Formula & Space group & Theory & Reflectance at a wavelength of 450 nm [%] \\
\hline
Sc5CuGa4 & P4/mmm & ML-DFT (r2SCAN) & 52.2 \\
FeSn2Ge & P-1 & ML-DFT (r2SCAN) & 59.5 \\
Ca$_{2}$Ge$_{3}$Ag$_{2}$ & C2/m, #12 & ML-DFT (r2SCAN) & 50.0 \\
CaRhMn$_{4}$ & Pmma, #51 & ML-DFT (r2SCAN) & 49.3 \\
Y4MoBa & P4/mmm & ML-DFT (r2SCAN) & 50.3 \\
CaHfSi & Pnma, #62 & ML-DFT (r2SCAN) & 44.5 \\
Y6NbGa3Se2 & C2/m & ML-DFT (r2SCAN) & 41.4 \\
CuSe & I4/mmm, #139 & ML-DFT (r2SCAN) & 20.3 \\
Cd$_{8}$La$_{8}$O$_{23}$ & Fm-3m, #225 & ML-r2SCAN+U & 9.6 \\
Si4BiSb5 & I4/mmm & ML-r2SCAN+rVV10 & 77.9 \\
LuZn$_{6}$GaNi$_{3}$Pd$_{3}$ & Amm2, #38 & ML-DFT (r2SCAN) & 51.5 \\
Mg$_{2}$Pd$_{5}$ & C2/c, #15 & ML-DFT (r2SCAN) & 55.7 \\
Ca$_{4}$SiGePt$_{12}$ & Amm2, #38 & ML-DFT (r2SCAN) & 54.5 \\
GaZrCuTi & Cc, #9 & ML-DFT (r2SCAN) & 46.6 \\
Mg2Ag & Fd-3m & ML-DFT (r2SCAN) & 80.7 \\
Sn$_{3}$Sb$_{2}$P$_{35}$ & Cmcm, #63 & ML-DFT (r2SCAN) & 41.8 \\
Ba$_{2}$Cd$_{3}$GaAg$_{6}$ & Imm2, #44 & ML-DFT (r2SCAN) & 65.0 \\
Ba$_{2}$Pd$_{6}$PAs & R-3m, #166 & ML-DFT (r2SCAN) & 44.3 \\
YPtAl & P-62m & ML-DFT (r2SCAN) & 46.7 \\
LaAu3Ge & Cm & ML-DFT (r2SCAN) & 48.3 \\
Ir$_{4}$Ga$_{8}$Si & I4$_{1}$/acd, #142 & ML-DFT (r2SCAN) & 46.0 \\
Cs$_{4}$OCl & C2/c, #15 & ML-DFT (r2SCAN) & 5.2 \\
La$_{5}$Cu$_{4}$ & C2/m, #12 & ML-DFT (r2SCAN) & 53.1 \\
La$_{8}$Co$_{2}$Ir & Cmme, #67 & ML-DFT (r2SCAN) & 54.2 \\